Surrogate-model predictions

We ran ML-predicted r2SCAN+rVV10 on cubic YH<sub>2</sub>(111) covered by trigonal IrGe<sub>4</sub>(10-11) and found that its W<sub>sep</sub> is 1.87 J/m2.